amorphous Si94Ba6 oxynitride with 27% N; ML-hybrid DFT (HSE06) (remark: a learned potential made the glass); predicted gap with tail states: 4.50 eV
amorphous As36Sb7S57; ML-r2SCAN+D3 (remark: a learned potential made the glass); predicted gap without tail states: 1.99 eV